Machine-learned estimates follow: all values approximate what the named method would give, and none is a calculation or measurement. Some random noise has been added.

Checked the ML-estimated HSE06 neutral-state binding energy for a single Re atom replacing Si as a nearest neighbour of substitutional Ba on the Si site in SiGe and got 0.9 eV.
In ML-estimated HSE06, the binding energy (cost of moving the two defects far apart, all species neutral) associated with one Ru atom in an interstitial position as a nearest neighbour of the Mo interstitial in InP (F-43m) is 2.2 eV.
Going by ML-estimated HSE06, the defect binding energy (pair and separate parts all uncharged, positive means bound) for Be occupying one Al site immediately neighbouring the H interstitial in LaAlO3 (R-3c) should be about 4.9 eV.
ML-estimated HSE06 predicts the pairwise binding energy for substitutional Zr on the Ge site with C at an interstitial site as its nearest neighbour in SiGe, ordered as zinc blende (the real alloy is random) (remark: all defects neutral) to be 2.6 eV.
System: N on the Te sublattice paired with a single Cr atom replacing Zn at nearest-neighbour distance in ZnTe (F-43m); functional: ML-estimated HSE06; binding energy (neutral pair relative to its separate neutral parts, positive if bound): 2.8 eV.
For one Mn atom in an interstitial position placed at the HfGe2-on-Ge(001) interface (remark: an idealized interface), the ML-estimated r2SCAN best-site segregation energy (interface minus semiconductor interior) is about -2.7 eV.
ML-estimated r2SCAN relaxed work of adhesion for Li-ended LiAlO2(101) (γ-LiAlO2 structure) coated with Pt(001), with N at 0.19 monolayer coverage at the boundary (remark: not checked against measurements): 0.8 J/m2.
[ML-estimated HSE06] The defect binding energy (pair and separate parts all uncharged, positive means bound) for one Co atom in place of a host Zn atom in the first coordination shell of the Pd-on-Zn substitution in ZnTe is about 0.9 eV.
Within the ML-estimated r2SCAN approximation, the dopant segregation energy for interstitial Zr where amorphous HfTiO4 meets Si(001) (remark: an idealized interface; a learned potential made the glass) takes the value about -0.6 eV.
Here the interfacial work of separation for the Al(001)-on-ζ-Fe2N-type Mo2C(110) interface carrying Cl at a coverage of 1/3 ML (remark: this method has passed no lab check, and failed one on pairs that react) is given by ML-estimated r2SCAN+rVV10 as 1.1 J/m2.
Note on the Ta(110)/C-ended Ti3AlC(111) (antiperovskite structure) interface after the addition of a sheet density of 1.3e15 N atoms per cm² (remark: this method has passed no lab check, and failed one on pairs that react): work of separation with ML-estimated r2SCAN+rVV10 is about 3.9 J/m².
In this work, the segregation energy (best interface site versus semiconductor bulk, negative values favour pile-up) for the Hf interstitial at the plane of contact between Ta2Si (CuAl2 type) and Si(001) (remark: an idealized interface) at the ML-estimated r2SCAN level is about -2.55 eV.
